Estimates for ideal, clean interfaces

Within ML-predicted r2SCAN+rVV10, calcium metaantimonate (101̄1) with a TaNi₃(100) overlayer (remark: this method failed a lab check: work of separation) is found to have a work per unit area to separate the interface into two free surfaces of 2.64 J m⁻².
barium(110) on top of calcium zirconate (001) was studied in ML-predicted r2SCAN+rVV10 (remark: this method failed a lab check: a work of adhesion's change between two substrates), where its reversible work per unit area to separate the interface into two free surfaces equals 0.75 J m⁻².